Note: every value here is a machine-learned estimate of the named method's result; none was calculated or measured. Some random noise has been added.

Within the ML-predicted HSE06 approximation, the complex binding energy (neutral pair from neutral constituents, energy released on pairing) for a Te–Pd defect pair (Te_S–Pdᵢ) in zinc-blende ZnS takes the value 0.8 eV.
For reference, the ML-predicted HSE06 binding energy (positive if they attract) (between neutral defects) for the vanadium interstitial complexed with Zn-site Re in zinc-blende ZnS (F$\bar{4}$3m) is about 3.4 eV.
Evaluating the pairing energy (neutral pair from neutral constituents, > 0 is attractive) for the Li-Zn pair (Li_i–Zn_Ga) in beta-gallium oxide with ML-predicted HSE06 gives 4.41 eV.
ML-predicted HSE06 puts the binding energy of the complex for neutral defects (energy cost of separating the pair) for N in an interstitial position next to Ta in an interstitial position in zincblende InP (#216) at 2.88 eV.
For the complex formed by a Pd substitutional on Ca and Hf in an interstitial position in fluorite calcium fluoride, the ML-predicted HSE06 E_bind for neutral pair from neutral constituents (positive if bound) is 6.2 eV.
